Estimates, from a fitted model

Columns: ML-estimated atomic volume Ω [Å³/atom]; ML-estimated highest zone-centre phonon frequency [cm⁻¹]; ML-estimated melting point T_m [kelvin]; ML-estimated room-temperature thermal conductivity [W/(m K)]
Zr₄NbLa₃ intermetallic is 27.3, 190, 1377, 8.5
Li₃PS₁.₆Cu₀.₄O₂ is 13.13, 990, 1086, 1.91
Mn₂In₂Te₃O₁₁ is 14.29, 730, 1237, 1.89
Rb₂CsSb₀.₈As₀.₂S₄ is 33.5, 410, 904, 0.61
CsLa0.98Dy0.02ZnTe3 (Cmcm) is 38.0, 190, 1325, 0.70
NaEuGeS₄ is 23.8, 420, 1108, 1.46
Lu₀.₉₆Nd₀.₀₄Ba₂Cu₄O₈ is 13.39, 620, 1584, 3.54
Y₃Pb₃NO₁₀ is 15.33, 1000, 1378, 1.18
Zn₂As₀.₁P₂.₉H₂₀C₄N₂O₁₂ is 9.01, 3100, 585, 1.15
NaCr₀.₉Al₀.₁Si₂O₆ is 10.50, 1100, 1766, 4.67
C₂₆H₂₃Mg₅S₂ is 10.84, 3200, 581, 3.11
Ho₁₂CPt₇ is 22.5, 280, 1820, 1.14
K₂TeH₆S₁₀ is 20.0, 1800, 462, 0.79
Ca₆Ru₂SN₆ is 16.26, 790, 1687, 3.45
monoclinic Rb₄OSb₂Cl₁₂ (C2/m) is 28.7, 530, 665, 0.56
rhombohedral Sr₄Ge₂Cl₇ (R3̄m) is 28.7, 250, 962, 0.88